Machine-learning estimates, not calculations

Compound & Method & Remark & Work of separation [J/m²] \\
\hline
Mo (110) grown on LaN (100) & estimated r2SCAN+rVV10 & this method failed a lab check: work of separation & 2.4 \\
LaRu$_2$ (111) grown on K$_2$Se (111) & estimated r2SCAN+rVV10 & this method failed a lab check: work of separation & 0.98 \\
HfC (100) grown on Ti$_2$C (100) & estimated r2SCAN+rVV10 & - & 2.44 \\
CoPt (101) grown on Mo$_2$GaC (0001) & estimated r2SCAN+rVV10 & - & 4.99 \\
IrGe (011) grown on MgAu (100) & estimated r2SCAN+rVV10 & - & 2.5 \\
SiTe$_2$ (0001) grown on MgTe (10$\bar{1}$0) & estimated r2SCAN+rVV10 & this method failed a lab check: work of separation & 0.26 \\
P4/nmm BiOBr(001) on C2/m Al2O3(100) & estimated r2SCAN+rVV10 & - & 0.27 \\
Fm-3m HfB12(110) on Fddd Sc2S3(001) & estimated r2SCAN+rVV10 & this method failed a lab check: work of separation & 1.77 \\
Ca$_2$Ta$_2$O$_7$ (110) grown on Ge (111) & estimated r2SCAN+rVV10 & - & 0.68 \\
PrHg (100) grown on TiO$_2$ (112) [I4$_1$/amd] & estimated r2SCAN+rVV10 & this method failed a lab check: work of separation & 2.5 \\
Pm (0001) grown on rhombohedral GeTe (11$\bar{2}$0) & estimated r2SCAN+rVV10 & this method failed a lab check: work of separation & 2.15 \\
Pt$_2$Ge$_3$ (100) grown on PtGe (001) & estimated r2SCAN+rVV10 & - & 2.33 \\
Co$_2$MnSi (111) grown on Sr$_3$GaN$_3$ (0001) & estimated r2SCAN+rVV10 & this method failed a lab check: work of separation & 2.51 \\
P6/mmm MgB2(10-10) on Im-3m Mo(110) & estimated r2SCAN+rVV10 & - & 5.02 \\
R-3 SbI3(10-11) on Pnma MoO3(100) & estimated r2SCAN+rVV10 & - & 0.2 \\
Fe$_2$B (001) grown on Li (100) & estimated r2SCAN+rVV10 & - & 2.85 \\
Fd-3m LaRh2(110) on R-3c LaCuO3(11-20) & estimated r2SCAN+rVV10 & - & 4.06 \\
P63/mmc Cd(0001) on P41212 SiO2(001) & estimated r2SCAN+rVV10 & this method failed a lab check: work of separation & 0.78 \\
K$_3$OI (110) grown on Cu$_2$O (110) & estimated r2SCAN+rVV10 & - & 1.29 \\
Pt$_3$Ge (101) grown on Nb$_2$O$_5$ (100) & estimated r2SCAN+rVV10 & this method failed a lab check: work of separation & 1.03 \\
P4/mmm CoPt(001) on Pnnm RuSb2(110) & estimated r2SCAN+rVV10 & this method failed a lab check: work of separation & 2.64 \\
interface between TiAl (101) and W$_2$C (101) & estimated r2SCAN+rVV10 & this method has passed no lab check, and failed one on pairs that react & 4.41 \\
I-4 Zr3Te(100) on Fd-3m MgAl2O4(100) & estimated r2SCAN+rVV10 & this method failed a lab check: work of separation & 2.59 \\
I4/mmm VNi3(112) on Fm-3m Na2O(111) & estimated r2SCAN+rVV10 & this method failed a lab check: work of separation & 0.7 \\